Estimates, from a fitted model

IIRC the ML-estimated polycrystalline shear modulus of CaTa₅F₂₇ is around 13 GPa.